1. nickel disilicide (110) deposited on nickel monoboride (111): ML-r2SCAN+rVV10 contact potential V_c -0.66 eV
2. V2N (I41/amd): ML-GGA-PBEsol ρ 6.39 g/cm^3